Machine-learning estimates, not calculations

PrMg2(111) with a Mo2GaC(0001) overlayer by ML-predicted r2SCAN+rVV10 -> ideal work of separation 3.36 J/m2
rhombohedral GeTe(11-20) with a Ni2Ge(100) overlayer by ML-predicted r2SCAN+rVV10 (remark: this method failed a lab check: work of separation) -> ideal work of separation 1.48 J/m2
Pt2B(0001) with a NdZn(100) overlayer by ML-predicted r2SCAN+rVV10 -> ideal work of separation 3.69 J/m2
Pm-3m TlCl(100) on Fm-3m KCl(100) by ML-predicted r2SCAN+rVV10 -> ideal work of separation 0.17 J/m2
P21/m ZrTe3(001) on I-4 Cu2ZnGeTe4(001) by ML-predicted r2SCAN+rVV10 (remark: this method failed a lab check: work of separation) -> ideal work of separation 0.33 J/m2
scheelite-type CaWO4(112)–Os(0001) interface by ML-predicted r2SCAN+rVV10 (remark: this method failed a lab check: a work of adhesion's change between two substrates) -> ideal work of separation 0.89 J/m2
In2Ge2O7(010) with an YNi2(111) overlayer by ML-predicted r2SCAN+rVV10 (remark: this method failed a lab check: work of separation) -> ideal work of separation 3.23 J/m2
TaB2(10-11) with a Ti3AlC(100) overlayer by ML-predicted r2SCAN+rVV10 -> ideal work of separation 3.4 J/m2
LaMg3(111) with a NbB2(10-11) overlayer by ML-predicted r2SCAN+rVV10 -> ideal work of separation 2.55 J/m2
R3m NiS(11-20) on P6/mmm NbAu2(11-20) by ML-predicted r2SCAN+rVV10 -> ideal work of separation 2.22 J/m2
RuAl(110) on VB(111) (CrB structure) by ML-predicted r2SCAN+rVV10 (remark: this method has passed no lab check, and failed one on pairs that react) -> ideal work of separation 4.68 J/m2
BAs(111)A with a Sc2C(0001) overlayer by ML-predicted r2SCAN+rVV10 (remark: this method failed a lab check: work of separation) -> ideal work of separation 4.1 J/m2
scheelite-type CaMoO4(001)–Pb(111) interface by ML-predicted r2SCAN+rVV10 (remark: this method failed a lab check: a work of adhesion's change between two substrates) -> ideal work of separation 0.34 J/m2
Cu2SiS3(010) with a TiTe2(0001) overlayer by ML-predicted r2SCAN+rVV10 (remark: this method failed a lab check: work of separation) -> ideal work of separation 0.21 J/m2
rock salt-type KBr(110)–Ce(001) interface by ML-predicted r2SCAN+rVV10 (remark: this method failed a lab check: a work of adhesion's change between two substrates) -> ideal work of separation 0.46 J/m2
BaAgP(10-10) with an IrGe4(10-11) overlayer by ML-predicted r2SCAN+rVV10 (remark: this method failed a lab check: work of separation) -> ideal work of separation 0.98 J/m2